Calculated results with some random noise added

Crystal  Space group  Case  Method  Remark  Rate-limiting migration barrier (at least along [1 0 0]) [eV]
WS2  P63/mmc  Cl on S moving with a neighbouring V_S in charge state +1, bulk 2H  approximate HSE06  At the highest saddle the closed shell isn't the lowest electronic state  3.26